Predictions of a model fitted to DFT (not simulated directly)

When Li3Mn(NO3)3 (space group Ama2) is calculated with ML-r2SCAN+U, the energy gain of the FM state over the most stable alternative spin configuration is -3 meV per magnetic atom.